Machine-learning estimates (not first-principles results)

## AuSi26C27 (F-43m)
ML-DFT-r2SCAN results
predicted energy band gap: 0.00 eV